{"compound": "Te2H8CN2O3", "space_group": "P21/c, #14", "method": "ML-r2SCAN+rVV10", "predicted band gap [eV]": 3.29}